Estimates, from a fitted model

# ML-estimated characteristic Debye temperature [kelvins]; ML-estimated elastic modulus E [GPa]
RuNi2B2N: 507 290
KHf0.13W1.87O6: 322 110
RhSn4: 247 100
LuCu4Rh: 299 150
Nb2.96Hf0.04CrS6: 418 160
Sr3CrRhO6: 425 170
LaCu3Si: 324 120
Au0.13Pd0.87Te2: 207 72
Y3In3Se43: 174 29
Ba3Co6B2As8: 318 120
SiMoC: 673 390
CeCuC2: 373 150
SrMn2Ga: 252 70
Zn3Cr2Ge3O12: 541 190
Ca3Be2Al2Re4O22: 400 100
In3Ni5: 296 140
Ba3SrSn2S8: 211 44
Ba3Ca3Mn2Fe8Ge9: 287 100
Sr3SeS2: 300 80
Bi3MgNaTi4: 219 80
YAl19.2V2P0.8 (#227): 470 140
Pt2SnRh: 258 190
NdCoSb: 260 110
CrAs0.08Sb1.92 (#58): 292 120
Cu2Ge: 317 110
NbCo: 382 230
Al1.01Co0.198Rh0.297Ni0.495: 489 220
VGaBi2P: 167 57
EuCuBi2: 148 51
Nd2PtC4: 335 140
germanium antimonide: 218 59
LiAl2AgS4: 331 60